At the ML-r²SCAN level, Ge13Mo3 [Amm2] shows a bulk resistivity at room temperature of 83 uOhm cm.

According to ML-r2SCAN+rVV10, monolayer HfSe2 on Al(110) has a work of separation without relaxation of 0.64 J/m².

According to ML-HSE06+SOC, GaAs0.375Sb0.625/In0.375Al0.625As0.8125P0.1875 on GaAs0.0625P0.9375(001) (remark: this method failed a lab check) has a hole barrier from GaAs0.375Sb0.625 into In0.375Al0.625As0.8125P0.1875 of 1.15 eV.

According to ML-RPBE, the (112) facet of CaPd3P [P4/nmm] has a CO adsorption energy (RPBE) of -1.31 eV.